Estimates, from a fitted model

Columns: ML-estimated fundamental gap [eV]; ML-estimated coefficient of linear thermal expansion [ppm/°C]; ML-estimated enthalpy of formation ΔH_f [eV/atom]; ML-estimated dielectric constant ε_∞; ML-estimated modulus of rigidity [GPa]
Cs2Zn0.01Hg0.99F4, 4.42, 22, -2.41, 2.47, 9.5
Li0.8Na0.2Si2N3, 6.00, 6.0, -1.30, 3.88, 113
SnHgAg2S4, 1.38, 4.6, -0.30, 7.1, 14.6
SmSbO4, 4.13, 7.3, -2.66, 3.89, 66
KB0.87Fe0.13O2 (R-3m), 3.18, 19, -2.41, 2.46, 20.2
CeCa5NO11, 3.01, 13, -2.84, 3.39, 44.7
CrBi3Pb3Br4O7, 2.07, 17, -1.33, 5.7, 21.0
Ca2Cu(BrSe)2, 1.41, 19, -1.65, 5.2, 13.5
Al0.4B0.6N, 5.97, 3.7, -1.36, 4.28, 190
Ba2V2(SeO5)3, 2.80, 14, -1.89, 3.49, 23.6
Mn2AgInS4, 2.60, 5.2, -0.76, 5.5, 16.4
Mn0.96Zn0.04Se, 3.07, 7.1, -0.83, 6.1, 15.8
AsGa(CuSe2)2, 1.30, 10, -0.38, 10.0, 25.4
Bi3.49La0.51Ti3O12, 3.57, 8, -2.42, 6.2, 53
HfInAgS4, 1.67, 8.0, -1.07, 6.8, 22.4
Mn2Sn2C2S3, 1.57, 13, -0.28, 8.8, 28.5
CsTb9(Cd2S9)2, 2.38, 9, -1.93, 5.4, 24.8
Mg3PO4, 6.07, 11, -2.94, 2.86, 68
Ho4S3O4, 2.67, 10, -3.21, 5.6, 48.1
LaSe0.3S1.7, 2.04, 14, -2.11, 7.6, 36.5
Sm4Te0.3Se2.7O4, 1.89, 12, -3.02, 7.0, 39.1
Cu1.7Ag0.3CdSnTe4, 0.71, 9, -0.27, 11.5, 17.6
Sb2Te1.74Se1.26 (R-3m), 0.34, 17, -0.17, 40.8, 19.8
RbFeTe2O6, 2.56, 15, -1.47, 4.01, 22.2